Q: What does ML-r2SCAN give for cubic Sc4NiThC (F-43m, #216)?
A: The incompressibility is 83 GPa.

Task: estimate the ML-r2SCAN result for tetragonal NbIr (I41/amd, #141).
Answer: incompressibility 275 GPa